| Crystal | Theory | Shortest distance across [Å] |
|---|---|---|
| P42/mnm SnO2(110) on P4mm BaTiO3(100) | ML-r2SCAN+rVV10 | 1.93 |
| Cmc21 HfGeTe4(010) on Ia-3 In2O3(110) | ML-r2SCAN+rVV10 | 2.29 |
| rock-salt NdTe (100)/hexagonal WS2 (0001) | ML-r2SCAN+rVV10 | 2.90 |
| rock-salt GdSb (100)/monoclinic V2O5 (001) | ML-r2SCAN+rVV10 | 2.17 |
| Im-3m Li(100) on Fm-3m CaSe(100) | ML-r2SCAN+rVV10 | 2.58 |
| orthorhombic Cr3C2 (001)/InSe (0001) [P63/mmc] | ML-r2SCAN+rVV10 | 2.36 |
| P42/mnm NiF2(110) on Cmc21 SrBi2Ta2O9(100) | ML-r2SCAN+rVV10 | 1.99 |
| hexagonal InGaO3 (0001)/tetragonal AcOBr (001) | ML-r2SCAN+rVV10 | 2.87 |
| cubic V3Sn (110)/zinc-blende AlSb (110) | ML-r2SCAN+rVV10 | 2.51 |
| Im-3m Na(110) on R-3m AgInO2(01-12) | ML-r2SCAN+rVV10 | 2.22 |
| MAX-phase Ti2AlN (0001)/rhombohedral Cs2O (0001) | ML-r2SCAN+rVV10 | 3.77 |
| cubic BaMoO3 (100)/cubic BaZrO3 (100) | ML-r2SCAN+rVV10 | 2.06 |